Machine-learning estimates

With ML-r2SCAN meta-GGA, we obtain for ZrOs2 on GaAs(110) a specific interface energy γ_i of 0.6 J/m2. With ML-r2SCAN meta-GGA, we obtain for the Si (111)–Au₃Cu interface, with Be segregated at the interface a specific interface energy γ_i of 0.5 J/m2. With ML-r2SCAN meta-GGA, we obtain for RhSi on CdS(000-1) a specific interface energy γ_i of 1.4 J/m2. With ML-r2SCAN meta-GGA, we obtain for Zn on InAs(110) a specific interface energy γ_i of 0.6 J/m2. With ML-r2SCAN meta-GGA, we obtain for the AlGaN₂ (101̄0)–NiGa interface a specific interface energy γ_i of 1.6 J/m2. Calculations on Zr2Rh on Si(001) with ML-r2SCAN meta-GGA yield a specific interface energy γ_i of -0.6 J/m2. Calculations on BeCu on InAs(110) with ML-r2SCAN meta-GGA yield a specific interface energy γ_i of 1.2 J/m2. With ML-r2SCAN meta-GGA, we obtain for the AlAs (001)–ScIn₃ interface a specific interface energy γ_i of 0.4 J/m2. Calculations on YGe on In2AsP(001) with ML-r2SCAN meta-GGA yield a specific interface energy γ_i of -0.5 J/m2. Calculations on the 6H-SiC (0001)–Mg₂Er interface with ML-r2SCAN meta-GGA yield a specific interface energy γ_i of 0.9 J/m2. Calculations on the diamond (100)–Ti₃Ga interface with ML-r2SCAN meta-GGA yield a specific interface energy γ_i of 2.6 J/m2. Calculations on the AlN (0001̄)–Ta₂AlC interface with ML-r2SCAN meta-GGA yield a specific interface energy γ_i of 1.2 J/m2. Calculations on the CdTe (001)–VIr₃ interface with ML-r2SCAN meta-GGA yield a specific interface energy γ_i of 1.5 J/m2. Calculations on the AlN (0001̄)–CaAu₅ interface with ML-r2SCAN meta-GGA yield a specific interface energy γ_i of 1.1 J/m2. Calculations on the InAlAs₂ (001)–PdSb₂ interface with ML-r2SCAN meta-GGA yield a specific interface energy γ_i of 0.9 J/m2. With ML-r2SCAN meta-GGA, we obtain for the InAs (110)–AuPb₂ interface a specific interface energy γ_i of 0.5 J/m2. Calculations on the 4H-SiC (0001)–Y interface with ML-r2SCAN meta-GGA yield a specific interface energy γ_i of 0.6 J/m2. With ML-r2SCAN meta-GGA, we obtain for the CdSe (0001)–Y₂Au interface a specific interface energy γ_i of -1.9 J/m2. With ML-r2SCAN meta-GGA, we obtain for the β-Ga₂O₃ (001)–La₃S₄ interface a specific interface energy γ_i of -0.6 J/m2. Calculations on the Si (100)–NbGa₃ interface, with C segregated at the interface with ML-r2SCAN meta-GGA yield a specific interface energy γ_i of 1.2 J/m2. Calculations on the c-BN (001)–Ni interface with ML-r2SCAN meta-GGA yield a specific interface energy γ_i of 4.1 J/m2. With ML-r2SCAN meta-GGA, we obtain for CuGa2 on Ge(111) a specific interface energy γ_i of 0.6 J/m2. Calculations on the AlGaAs₂ (001)–Ni₃Sn₄ interface with ML-r2SCAN meta-GGA yield a specific interface energy γ_i of 0.9 J/m2. Calculations on Ti2In5 on InGaP2(001) with ML-r2SCAN meta-GGA yield a specific interface energy γ_i of 0.5 J/m2. With ML-r2SCAN meta-GGA, we obtain for the Si (100)–InBi interface, with Ge segregated at the interface a specific interface energy γ_i of 0.7 J/m2. Calculations on the AlGaAs₂ (110)–TiC interface with ML-r2SCAN meta-GGA yield a specific interface energy γ_i of 0.8 J/m2. With ML-r2SCAN meta-GGA, we obtain for the Ga₂AsP (110)–YIn₃ interface a specific interface energy γ_i of 0.4 J/m2. With ML-r2SCAN meta-GGA, we obtain for the Si (110)–Sc₅Si₃ interface, with Pt segregated at the interface a specific interface energy γ_i of -0.1 J/m2. With ML-r2SCAN meta-GGA, we obtain for the Ge (100)–NbB interface a specific interface energy γ_i of 1.6 J/m2. With ML-r2SCAN meta-GGA, we obtain for MoN on GaAs(001) a specific interface energy γ_i of -2.2 J/m2. With ML-r2SCAN meta-GGA, we obtain for the O-terminated diamond (110)–C₄₉-TiSi₂ interface a specific interface energy γ_i of -3.4 J/m2. Calculations on the AlP (001)–ScAu interface with ML-r2SCAN meta-GGA yield a specific interface energy γ_i of 0.2 J/m2.